These calculated values have been blurred a little, so none is exact

{"compound": "monoclinic HfO₂", "space_group": "P2₁/c, No. 14", "system": "Hᵢ–Ta_Hf complex", "method": "approximate HSE06", "binding energy Eb (Ta_Hf• + Hᵢ′ -> (Ta_Hf–Hᵢ)×, positive = bound) [eV]": 1.01}
{"compound": "Si-I", "system": "Te_Si–Al_Si complex", "method": "approximate HSE06", "binding energy Eb (EF = Ev + Eg/2, positive = bound) [eV]": 1.44}
{"compound": "bixbyite In₂O₃", "system": "Zr_In–Zn_In complex", "method": "approximate HSE06", "binding energy Eb (Zn_In′ + Zr_In• -> (Zn_In–Zr_In)×, positive = bound) [eV]": 0.54}
{"compound": "zinc-blende Si₀.₅Ge₀.₅", "system": "P_Si–C_Si complex, ordered alloy phase", "method": "approximate HSE06", "remark": "C_Si–P_Si(+1) can rearrange into a lower defect; C_Si(0) can rearrange into a lower defect; P_Si(+1) can rearrange into a lower defect", "binding energy Eb (neutral pair from neutral constituents, positive = bound) [eV]": -0.04}
{"compound": "CuAu-I ordered In₀.₅Ga₀.₅As", "space_group": "P4̄m2, No. 115", "system": "Si_In–S_As complex, ordered alloy phase", "method": "approximate HSE06", "binding energy Eb (n-type limit, EF = Ec, positive = bound) [eV]": -1.09}
{"compound": "low quartz (SiO₂)", "system": "Cuᵢ–Al_Si complex", "method": "approximate HSE06", "remark": "the host may rearrange around Al_Si–Cu_i(-2); the host may rearrange around Cu_i(-1)", "binding energy Eb (n-type limit, EF = Ec, positive = bound) [eV]": -0.45}
{"compound": "ordered Hf₀.₅Zr₀.₅O₂", "space_group": "Pc, No. 7", "system": "Vac_Zr–Ta_Hf complex, ordered alloy phase", "method": "approximate HSE06", "remark": "Ta_Hf–v_Zr can rearrange into a lower defect; v_Zr can rearrange into a lower defect", "binding energy Eb (Ta_Hf• + Vac_Zr′′ -> (Ta_Hf–Vac_Zr)′, positive = bound) [eV]": 0.33}
{"compound": "N2 O1 Si2", "space_group": "Cmc2₁, No. 36", "system": "Vac_O–C_N complex", "method": "approximate HSE06", "binding energy Eb (C_N× + Vac_O•• -> (C_N–Vac_O)••, positive = bound) [eV]": 0.01}
{"compound": "4H-SiC", "system": "Fᵢ–S_C complex", "method": "approximate HSE06", "binding energy Eb (n-type limit, EF = Ec, positive = bound) [eV]": 1.05}
{"compound": "wurtzite GaN", "system": "Sc_Ga–P_N complex", "method": "approximate HSE06", "remark": "P_N–Sc_Ga(+6) can rearrange into a lower defect; P_N–Sc_Ga(+6) may not be converged", "binding energy Eb (P_N• + Sc_Ga× + 5 h⁺ -> (P_N–Sc_Ga)••••••, positive = bound) [eV]": 1.05}
{"compound": "zircon-type HfSiO₄", "system": "N_O–Al_Si complex", "method": "approximate HSE06", "binding energy Eb (neutral pair from neutral constituents, positive = bound) [eV]": 0.84}
{"compound": "β-Ga2O3", "space_group": "C2/m", "system": "S on O's site next to interstitial O", "method": "approximate HSE06", "binding energy Eb (S_O× + Oᵢ′′ -> (S_O–Oᵢ)′′, positive = bound) [eV]": -0.09}
{"compound": "wurtzite AlN", "space_group": "P63mc", "system": "Li on Al's site next to Si on Al's site", "method": "approximate HSE06", "binding energy Eb (neutral pair from neutral constituents, positive = bound) [eV]": 4.88}
{"compound": "cubic Y2O3", "space_group": "Ia-3", "system": "Ge on Y's site next to a vacancy of Y", "method": "approximate HSE06", "remark": "the host may rearrange around Ge_Y–v_Y(0)", "binding energy Eb (neutral pair from neutral constituents, positive = bound) [eV]": 3.87}
{"compound": "α-Al₂O₃", "space_group": "R3̄c, No. 167", "system": "Zn_Al–N_O complex", "method": "approximate HSE06", "binding energy Eb (N_O• + Zn_Al′ -> (N_O–Zn_Al)×, positive = bound) [eV]": 1.16}
{"compound": "tetragonal SrTiO3", "space_group": "I4/mcm", "system": "Na on Sr's site next to Sc on Ti's site", "method": "approximate HSE06", "remark": "sensitive to the host's soft mode; the perfect host can distort, which the reference lacks", "binding energy Eb (Na_Sr′ + Sc_Ti′ -> (Na_Sr–Sc_Ti)′′, positive = bound) [eV]": -0.12}
{"compound": "zircon-type ZrSiO₄", "system": "P_Si–Al_Si complex", "method": "approximate HSE06", "binding energy Eb (Al_Si× + P_Si• -> (Al_Si–P_Si)•, positive = bound) [eV]": 0.34}
{"compound": "Ga1 In1 O4 Zn1", "space_group": "P2/m, No. 10", "system": "Vac_Ga–N_O complex, ordered alloy phase", "method": "approximate HSE06", "remark": "the host may rearrange around N_O–v_Ga(+2); the host may rearrange around N_O(+2); the host may rearrange around v_Ga(0); v_Ga can rearrange into a lower defect", "binding energy Eb (N_O•• + Vac_Ga× -> (N_O–Vac_Ga)••, positive = bound) [eV]": 6.4}
{"compound": "monoclinic ZrO₂", "space_group": "P2₁/c, No. 14", "system": "Oᵢ–Nb_Zr complex", "method": "approximate HSE06", "remark": "Nb_Zr–O_i(-3) is lower with its parts further apart; the host may rearrange around Nb_Zr–O_i(-3)", "binding energy Eb (Nb_Zr′ + Oᵢ′′ -> (Nb_Zr–Oᵢ)′′′, positive = bound) [eV]": -0.62}
{"compound": "rhombohedral LaAlO₃", "system": "Vac_Al–N_O complex", "method": "approximate HSE06", "binding energy Eb (N_O× + Vac_Al′′′ -> (N_O–Vac_Al)′′′, positive = bound) [eV]": 0.06}
{"compound": "2H-MoS₂", "space_group": "P6₃/mmc, No. 194", "system": "Vac_Mo–P_S complex", "method": "approximate HSE06", "remark": "P_S–v_Mo(-1) can rearrange into a lower defect; P_S–v_Mo can rearrange into a lower defect", "binding energy Eb (EF = Ev + Eg/2, positive = bound) [eV]": 1.12}
{"compound": "α-quartz GeO₂", "space_group": "P3₁21, No. 152", "system": "Vac_Ge–P_Ge complex", "method": "approximate HSE06", "remark": "the host may rearrange around P_Ge–v_Ge(+1); P_Ge–v_Ge can rearrange into a lower defect; v_Ge can rearrange into a lower defect", "binding energy Eb (P_Ge• + Vac_Ge× -> (P_Ge–Vac_Ge)•, positive = bound) [eV]": 1.68}
{"compound": "anatase TiO₂", "system": "Y_Ti–Mg_Ti complex", "method": "approximate HSE06", "binding energy Eb (EF = Ev + Eg/2, positive = bound) [eV]": -0.31}
{"compound": "h-BN", "space_group": "P63/mmc", "system": "vacancy of N next to interstitial H", "method": "approximate HSE06", "binding energy Eb (p-type limit, EF = Ev, positive = bound) [eV]": 0.1}
{"compound": "MgO", "space_group": "Fm-3m", "system": "Ga on Mg's site next to Sc on Mg's site", "method": "approximate HSE06", "binding energy Eb (n-type limit, EF = Ec, positive = bound) [eV]": 0.34}
{"compound": "wurtzite ZnO", "space_group": "P63mc", "system": "Cu on Zn's site next to a vacancy of O", "method": "approximate HSE06", "binding energy Eb (n-type limit, EF = Ec, positive = bound) [eV]": 1.18}
{"compound": "beta-Si3N4", "space_group": "P63/m", "system": "B on Si's site next to C on Si's site", "method": "approximate HSE06", "binding energy Eb (EF = Ev + Eg/2, positive = bound) [eV]": -0.4}
{"compound": "alpha-CaF₂", "system": "Y_Ca–Na_Ca complex", "method": "approximate HSE06", "binding energy Eb (neutral pair from neutral constituents, positive = bound) [eV]": 9.03}
{"compound": "diamond-cubic Ge", "system": "Bi_Ge–B_Ge complex", "method": "approximate HSE06", "binding energy Eb (B_Ge′ + Bi_Ge• -> (B_Ge–Bi_Ge)×, positive = bound) [eV]": -0.01}
{"compound": "zinc-blende InP", "space_group": "F4̄3m, No. 216", "system": "P_In–Be_In complex", "method": "approximate HSE06", "binding energy Eb (Be_In′ + P_In× -> (Be_In–P_In)′, positive = bound) [eV]": -0.24}